Formula, Symmetry, Case, Method, Remark, Result
Fm-3m CsF(100) on Fm-3m CaF2(111), -, -, ML-r²SCAN+rVV10 with HSE06 band edges, -, Ev(CsF) - Ev(CaF2) 1.54 eV
"K0.5Ag0.5Ta0.75Nb0.25O3/BaSnO3 interface, strained to LaInO3 (001)", -, -, an ML model of a dielectric-dependent hybrid+SOC, this method failed a lab check, Ec(BaSnO3) - Ec(K0.5Ag0.5Ta0.75Nb0.25O3) -0.63 eV
Im-3m Nb(110) on I4/mmm Bi2O2Te(112), -, -, ML-r²SCAN+rVV10 with HSE06 band edges, this method failed a lab check, electron barrier height -0.58 eV
ZnGa2O4, Imma, "interstitial Ga, in the growth that favours it most", ML-r²SCAN with HSE06 band edges, further charges may be stable, formation energy with the Fermi level at midgap 1.34 eV
"In0.8125Ga0.1875As0.625P0.375/Zn0.6875Cd0.3125Se0.75Te0.25 interface, strained to InP (001)", -, -, ML-HSE06+SOC, this method failed a lab check, Ec(Zn0.6875Cd0.3125Se0.75Te0.25) - Ec(In0.8125Ga0.1875As0.625P0.375) 0.43 eV
Fm-3m Au(111) on I4mm BaSrTi2O6(100) [perovskite (110)], -, -, ML-r²SCAN+rVV10 with HSE06 band edges, this method failed a lab check, electron barrier height 0.46 eV
crystalline Ru3Bi on amorphous Al2O3 with 4.5 O/nm² between them, -, -, ML-r2SCAN, a learned potential made the glass, work of separation W_sep without relaxation 1.56 J/m2
Ni5InAl2, Cmmm, -, ML-r2SCAN, -, ħω_p 3.92 eV